Values estimated by a neural network for materials that may not exist (not calculations).

* Pt(001) on an IrO2(110) substrate: ML-r2SCAN+rVV10 (remark: this method failed a lab check) reversible work per unit area to separate the interface into two free surfaces 2.37 J m⁻²
* W(110) on a MoC(10−11) substrate: ML-r2SCAN+rVV10 (remark: this method failed a lab check) reversible work per unit area to separate the interface into two free surfaces 4.87 J m⁻²
* Pt(001) on a Ga-ended Ti2GaC(0001) substrate: ML-r2SCAN+rVV10 (remark: this method failed a lab check) reversible work per unit area to separate the interface into two free surfaces 4.77 J m⁻²
* Ir(111) on a N-ended Ta2N(−12−11) substrate: ML-r2SCAN+rVV10 (remark: this method failed a lab check) reversible work per unit area to separate the interface into two free surfaces 4.28 J m⁻²